Estimated by a model fitted to DFT

ML-HSE06 predicts that the (Li_In + Mn_In) complex in bixbyite diindium trioxide [Ia-3, No. 206] (remark: shallow levels aren't counted) has a charge-state transition level (+2/+1) referenced to the VBM of 0.34 eV.
ML-predicted HSE06 gives the (Mo_Al + Zr_Al) complex in aluminium nitride an association energy for neutral defects (energy released on pairing) of 1.11 eV.
estimated HSE06 gives the (C_Si + Ta_Si) complex in β-trisilicon tetranitride an association energy for (C_Si-Ta_Si)^-1 formed from C_Si^-1 + Ta_Si^0 (energy released on pairing) of 2.35 eV.
ML-r2SCAN predicts that interstitial Bi diffusion in rutile germanium(IV) oxide [P42/mnm, No. 136] (3+ charge state) has a migration barrier of 2.03 eV.
ML-HSE06 predicts that the (C_La + Ni_La) complex in hexagonal lanthanum sesquioxide (remark: shallow levels aren't counted) has a charge-state transition level (-7/-8) referenced to the VBM of 4.82 eV.
estimated HSE06 predicts that the (P_Si + Ni_i) complex in elemental silicon has an association energy for neutral defects (energy released on pairing) of -0.07 eV.
estimated HSE06 gives interstitial Cr diffusion in ordered ferroelectric Hf0.5Zr0.5O2 [Pc, No. 7] (3+ charge state) a migration barrier of 2.71 eV.
ML-HSE06 gives the (N_O + Cu_i) complex in zinc monoxide an association energy for neutral defects (energy released on pairing) of 2.11 eV.
ML-HSE06 gives Mg on Y's site next to Zr on Y's site in cubic Y2O3 [Ia-3] an association energy for (Mg_Y-Zr_Y)^0 formed from Mg_Y^-1 + Zr_Y^+1 (energy released on pairing) of 0.39 eV.
estimated HSE06 gives the (Re_Ga + v_Ga) complex in gallium monoarsenide an association energy for (Re_Ga-v_Ga)^+1 formed from Re_Ga^+2 + v_Ga^-1 (energy released on pairing) of 0.77 eV.
ML-estimated HSE06 predicts that the (K_i + Mn_i) complex in monoclinic hafnium(IV) oxide (remark: shallow levels aren't counted) has a charge-state transition level (+5/+4) referenced to the VBM of 1.25 eV.
ML-HSE06 predicts that Ca on La's site next to Nb on Al's site in rhombohedral LaAlO3 [R-3c] has an association energy for (Ca_La-Nb_Al)^+1 formed from Ca_La^-1 + Nb_Al^+2 (energy released on pairing) of 0.45 eV.